ML-DFT (r2SCAN) gives Sn4Ag3CuSr2 [#115] a formation energy of -0.35 eV per atom.
ML-r2SCAN+rVV10 with HSE06 band edges gives cubic RuS2 (100) grown on cubic CeO2 (110) a valence offset (film less substrate) of 0.83 eV.
ML-DFT (r2SCAN) predicts that Ca4Te2WSeO16 [#2] has a predicted band gap of 3.12 eV.
ML-DFT (r2SCAN) predicts that SnAu7Ca2N3 [#119] has a phonon-limited resistivity at 300 K of 43.0 μΩ cm.
ML-r2SCAN+rVV10 gives Ca2Sr3Ba4Sb2P4 [#215] (calculated at 300 K) an isotopically pure lattice thermal conductivity of 1.06 W/(m K).
ML-r2SCAN+rVV10 predicts that amorphous Fe-P-Si-H (37 at.% P, 14 at.% Si and 4 at.% H, balance Fe, 2.296 g/cm3) (remark: a learned potential made the glass) has a Young's modulus of 161 GPa.
ML-r2SCAN+rVV10 predicts that ML phosphorene contacted by VN (100) has a unrelaxed work of separation of 0.83 J/m².
ML-r2SCAN+rVV10 predicts that amorphous Se-Ta-Sb (32 at.% Ta and 31 at.% Sb, balance Se) (remark: a learned potential made the glass) has a Young's modulus of 50.6 GPa.